{"formula": "K2Re3S6", "sg": "C2/c", "case": "substitutional O impurity at the S site, under the most favorable growth conditions for the defect", "xc": "ML-r2SCAN+rVV10 with HSE06 band edges", "remark": "further charges may be stable", "midgap formation energy [eV]": 0.65}